Estimated by a model fitted to DFT

[ML-r2SCAN+rVV10] tetragonal V₃B₂(201)/orthorhombic LaScO₃(100) interface (remark: this method failed a lab check: work of separation): separation work = 2.49 J/m^2
[ML-r2SCAN+rVV10] tetragonal MnF₂(100)/cubic ScF₃(110) interface: separation work = 0.93 J/m^2
[ML-r2SCAN+rVV10] Im-3m Na(100) on Pbam Ru5Si3(010): separation work = 1.61 J/m^2
[ML-r2SCAN+rVV10] hexagonal TaSi₂(0001)/cubic CsF(110) interface (remark: this method failed a lab check: work of separation): separation work = 0.9 J/m^2
[ML-r2SCAN+rVV10] Im-3m Fe(110) on P21/c TaON(11-1) (remark: this method failed a lab check: work of separation): separation work = 2.39 J/m^2
[ML-r2SCAN+rVV10] orthorhombic SrSnO₃(001)/orthorhombic NiFe₂O₄(100) [spinel (110)] interface: separation work = 3.07 J/m^2
[ML-r2SCAN+rVV10] trigonal HfTe₂(0001)/orthorhombic GdAlO₃(110) interface (remark: this method failed a lab check: work of separation): separation work = 0.3 J/m^2
[ML-r2SCAN+rVV10] CoAl(110) bonded to rutile-structured SnO₂(100) (remark: this method failed a lab check: a work of adhesion's change between two substrates): ideal work of separation (W_sep) = 2.76 J/m^2
[ML-r2SCAN+rVV10] hexagonal YB₂(101̄1)/zinc-blende ZnTe(110) interface (remark: this method failed a lab check: work of separation): separation work = 1.29 J/m^2
[ML-r2SCAN+rVV10] Chevrel-phase Mo₃Te₄(011̄2)/tetragonal Mo₅Ge₃(110) interface: separation work = 1.65 J/m^2
[ML-r2SCAN+rVV10] tetragonal Co₂B(211)/orthorhombic BaGeO₃(001) interface (remark: this method failed a lab check: work of separation): separation work = 0.87 J/m^2
[ML-r2SCAN+rVV10] fcc Cu(100)/orthorhombic La₃TaO₇(100) interface (remark: this method failed a lab check: work of separation): separation work = 0.81 J/m^2
[ML-r2SCAN+rVV10] δ-ZnCl₂(100)/cubic BaF₂(110) interface: separation work = 0.67 J/m^2
[ML-r2SCAN+rVV10] cubic Laves phase YPt₂(100)/bcc K(100) interface: separation work = 1.33 J/m^2
[ML-r2SCAN+rVV10] Co(0001) bonded to Ti-ended 211 MAX-structured Ti₂SnC(0001) (remark: this method has passed no lab check, and failed one on pairs that react): ideal work of separation (W_sep) = 4.88 J/m^2
[ML-r2SCAN+rVV10] Fd-3m LiZn(111) on P-3m1 BaMg2P2(0001) (remark: this method failed a lab check: work of separation): separation work = 1.34 J/m^2
[ML-r2SCAN+rVV10] Fm-3m CoSi2(110) on Cmc21 SrBi2Ta2O9(100) (remark: this method failed a lab check: work of separation): separation work = 1.97 J/m^2
[ML-r2SCAN+rVV10] tetragonal MnPd(001)/hexagonal Tc(101̄0) interface: separation work = 4.48 J/m^2
[ML-r2SCAN+rVV10] antifluorite K₂Te(110)/SiO₂(100) (P4₁2₁2) interface: separation work = 1.45 J/m^2
[ML-r2SCAN+rVV10] B2 ErMg(111)/orthorhombic W₂C(010) interface: separation work = 4.16 J/m^2
[ML-r2SCAN+rVV10] fcc Pb(111)/orthorhombic Y₃Ge₄(001) interface: separation work = 1.26 J/m^2
[ML-r2SCAN+rVV10] cubic HfPdSn(100)/cubic CdTe(110) interface: separation work = 1.24 J/m^2
[ML-r2SCAN+rVV10] cubic LaNi₂(111)/apatite Ca₅P₃O₁₂F(0001) interface (remark: this method failed a lab check: work of separation): separation work = 0.91 J/m^2
[ML-r2SCAN+rVV10] orthorhombic Zr₂Se(010)/tetragonal Sn(101) interface: separation work = 2.17 J/m^2